# Predictions of a model fitted to DFT for real and hypothetical materials

## amorphous GeO2/Al2O3-doped SiO2 (4.1 mol% GeO2 and 2.6 mol% Al2O3)
ML-r²SCAN+rVV10 results
remark: a learned potential made the glass
gravimetric density: 2.29 g/cm3

## Sc5AsS4 in Immm
ML-DFT-r2SCAN results
electrical resistivity at 300 K: 30.3 μΩ-cm